Estimated by a model fitted to DFT

titanium aluminide (001)/trinickel silicide (100) interface by ML-estimated r2SCAN+rVV10 → W_sep 5.63 J m⁻²
platinum(110)/cobalt disilicide (110) interface by ML-estimated r2SCAN+rVV10 → W_sep 4.8 J m⁻²
dititanium oxide (0001)/lithium antimonide (111) interface by ML-estimated r2SCAN+rVV10 (remark: this method failed a lab check: work of separation) → W_sep 1.48 J m⁻²
nickel(001) coating on rutile-type germanium dioxide (100) by ML-estimated r2SCAN+rVV10 (remark: this method failed a lab check: a work of adhesion's change between two substrates) → W_sep 1.56 J m⁻²
P-6m2 WC(11-20) on P21/c MoO2(10-1) by ML-estimated r2SCAN+rVV10 → W_sep 4.65 J m⁻²
Mo3Al2C(110)/NdPt2(110) interface by ML-estimated r2SCAN+rVV10 → W_sep 3.46 J m⁻²
gallium antimonide (100)/barium zincate (10-12) interface by ML-estimated r2SCAN+rVV10 → W_sep 1.25 J m⁻²
yttrium hexaboride (110)/zirconium ditelluride (0001) interface by ML-estimated r2SCAN+rVV10 → W_sep 0.77 J m⁻²